crystal; symmetry; system; theory; electron work function [eV]
Ni4Pt3; R-3m, #166; (01-15) slab; ML-DFT (r2SCAN); 5.00
ZrTa2N2; P63/mmc; (21-30) surface; ML-DFT-PBEsol; 3.68
Zr5LaC6; C2/m, #12; (001) slab; ML-DFT (r2SCAN); 2.40
Sc3Cu7Ti2; R-3m, #166; (01-12) slab; ML-DFT (r2SCAN); 3.65
Zr4TaZn3; I4/mcm, #140; (111) slab; ML-DFT (r2SCAN); 3.76
CoGaSn; F-43m, #216; (100) slab; ML-DFT (r2SCAN); 4.28
SrW4Te4; I4/m, #87; (120) slab; ML-DFT (r2SCAN); 3.71
GaSnO2; R-3m; (0001) surface; ML-r2SCAN+rVV10; 3.88
BaLa2H4Os4Au3; P3m1, #156; (10-11) slab; ML-DFT (r2SCAN); 3.46
TaNbCH; P3m1; (11-20) surface; ML-DFT (r2SCAN); 3.91
Ti4Li3Co; R-3m, #166; (01-12) slab; ML-DFT (r2SCAN); 3.07
Sc2AlSi2; Immm; (101) surface; ML-r2SCAN+rVV10; 4.07
Ni5Rh4; R-3, #148; (10-11) slab; ML-DFT (r2SCAN); 4.63
Rh3Al2; I4/mmm, #139; (103) slab; ML-DFT (r2SCAN); 4.64
Ti2NbVW2Zn; I4mm, #107; (100) slab; ML-DFT (r2SCAN); 4.25
Zr6MnBi2; P-62m, #189; (11-21) slab; ML-DFT (r2SCAN); 3.67